Formula & Space group & Theory & Birefringence value (Δn) at λ = 589 nm \\
\hline
ZrHfSr3O7 & C2 & ML-r2SCAN shifted to the HSE06 gap & 0.03 \\
Cs2UTeSe2 & C2/m & ML-r2SCAN+rVV10 shifted to the HSE06 gap & 0.3 \\
W2CuSmS8 & P-1 & ML-r2SCAN shifted to the HSE06 gap & 0.6 \\
UBiBa2Te6 & C2/m & ML-r2SCAN+rVV10 shifted to the HSE06 gap & 0.5 \\
Mg3Ca3Sb2Br4Cl2 & Ima2 & ML-r2SCAN+rVV10 shifted to the HSE06 gap & 0.18 \\
NpPuCl6 & R-3 & ML-r2SCAN+rVV10 shifted to the HSE06 gap & 0.07 \\
warwickite MgGaO4B & - & ML-r2SCAN shifted to the HSE06 gap & 0.04 \\
ZrRb2I4F2 & I4/mmm & ML-r2SCAN+rVV10 shifted to the HSE06 gap & 0.3 \\